Predictions of a model fitted to DFT (not simulated directly)

Task: estimate the ML-DFT-r2SCAN result for MnBe4Co4Pt2Rh2 [Cm].
Answer: C12 138 GPa

Task: estimate the ML-DFT-r2SCAN result for Rb2IrAgH6 [P-3m1] (at 300 K).
Answer: median group velocity v_g of the heat carriers 2.01 km/s

Q: What does ML-DFT-r2SCAN give for tetragonal Pt4CBi2 [I4/mmm, #139]?
A: The bulk/shear modulus ratio is 4.75.

Task: estimate the ML-DFT-r2SCAN result for SrCaZn2Ge2 [P-3m1].
Answer: C13 27 GPa

Task: estimate the ML-r2SCAN+rVV10 result for orthorhombic C8H16Br4S4Au [Cmcm, #63].
Answer: m_h* (∥ c) 1.91 m₀

Q: What does ML-DFT-r2SCAN give for hexagonal ruthenium niobium sulfide (RuNb4S8) [P6_3/mmc, #194]?
A: The real part ε_1 of the complex permittivity for 633 nm light is 10.2.

Task: estimate the ML-r2SCAN+rVV10 and r2SCAN result for rhombohedral Sr14Sc2Se7S10 [R-3m, #166].
Answer: polaron-renormalized hole effective mass 1.34 m₀

Task: estimate the ML-r2SCAN+rVV10 result for cubic lead calcium iridium oxide (Pb2CaIrO6) [Fm-3m, #225].
Answer: largest site-resolved magnetic moment 0.74 Bohr magnetons